Estimated by a model fitted to DFT

Within ML-predicted r²SCAN+rVV10, a film of CuZn (110) on Ta-terminated tantalum diboride (0001) (remark: this method has passed no lab check, and failed one on pairs that react) is found to have a work of separation W_sep of 3.99 J m-2.
Pm-3m ErMg(110) on F-43m HfPdSn(100) was studied in ML-predicted r²SCAN+rVV10 (remark: this method failed a lab check: work of separation), where its work of separation W_sep equals 2.48 J m-2.
Within ML-predicted r²SCAN+rVV10, monoclinic Nb₆C₅ (021) on rhombohedral Ba₂PCl (0001) (remark: this method failed a lab check: work of separation) is found to have a work of separation W_sep of 0.8 J m-2.
Immm K2PtS2(011) on Pnnm CaCl2(010) was studied in ML-predicted r²SCAN+rVV10, where its work of separation W_sep equals 0.36 J m-2.
Within ML-predicted r²SCAN+rVV10, bcc molybdenum (110) on tin selenide (100) [Pnma] (remark: this method failed a lab check: work of separation) is found to have a work of separation W_sep of 2.21 J m-2.
Within ML-predicted r²SCAN+rVV10, cubic TbHg (100) on tetragonal Cr₅B₃ (001) is found to have a work of separation W_sep of 4.01 J m-2.
cubic cobalt monosilicide (110) on CrB-type tantalum monoboride (010) was studied in ML-predicted r²SCAN+rVV10, where its work of separation W_sep equals 4.65 J m-2.
hexagonal LaGa₂ (0001) on tetragonal lanthanum oxytelluride (102) was studied in ML-predicted r²SCAN+rVV10 (remark: this method failed a lab check: work of separation), where its work of separation W_sep equals 1.16 J m-2.
Within ML-predicted r²SCAN+rVV10, fcc platinum (100) on orthorhombic SrN₆ (001) (remark: this method failed a lab check: work of separation) is found to have a work of separation W_sep of 0.95 J m-2.
cubic iron (110) on monoclinic Ni₃Sn₄ (001) was studied in ML-predicted r²SCAN+rVV10, where its work of separation W_sep equals 3.26 J m-2.
rhombohedral bismuth (0001) on indium monoselenide (0001) [P6₃/mmc] was studied in ML-predicted r²SCAN+rVV10 (remark: this method failed a lab check: work of separation), where its work of separation W_sep equals 0.26 J m-2.
a film of strontium (111) on B-terminated magnesium diboride (0001) was studied in ML-predicted r²SCAN+rVV10 (remark: this method has passed no lab check, and failed one on pairs that react), where its work of separation W_sep equals 3.09 J m-2.